Estimates, from a fitted model

For each compound: ML-estimated thermal conductivity k [W m⁻¹ K⁻¹]; ML-estimated melting point [K]; ML-estimated energy of formation [eV/atom]
GaIr3: 13.4 1788 -0.22
Au12Hf2P7: 7.8 1097 -0.24
BaCr4S8Zn: 1.73 1631 -1.2
BTeTi2: 23.8 1951 -0.8
Co0.92Zn0.08GeTe: 4.25 1181 -0.24
Na2Zn2Si1.6Ge0.4O7: 2.39 1340 -2.4
EuGeHgO4: 2.31 1373 -2.1
B3ErFe4O10: 2.63 1548 -2.3
S7Si2Y2 (C2/m): 2.14 1439 -1.5
YNiH (F-43m): 22.4 1270 -0.53
La1.5Nd0.5C2.566: 2.96 1893 -0.39
H6O9P3Pr: 1.83 645 -2.0
Hf0.03Zr1.09Sb0.9Ir0.98: 7.3 2149 -1.0
K0.8Rb0.2LaTi2O6: 2.27 1919 -3.3
F6GdNaRb2 (Fm-3m): 1.51 1234 -3.6
Ag7O6Sb: 0.99 1067 -0.53
Yb3La5O12: 3.01 2536 -3.8
Cs3Bi1.85In0.15I6Cl3: 0.204 845 -1.2
BSbS2: 5.4 858 -0.39
Cl6Cs4Zn (R-3c): 0.480 822 -2.1
K2GeBr6: 0.61 721 -1.3
Rb2SiZn: 1.35 787 -0.12
CrOF: 8.3 1841 -2.7
Co4Si3: 17.3 1504 -0.44